# Properties predicted by machine learning (not calculations)

Q: What does ML-r²SCAN + spin-orbit coupling give for (C2H6OSe)(CH2Cl2) (space group P-1)?
A: The spin-splitting coefficient α for conduction electrons is 0.0000 eV Å.

Task: estimate the ML-r²SCAN result for Mg7Pt3 (space group C2/m).
Answer: ε″ (interband, 0.75 eV) 58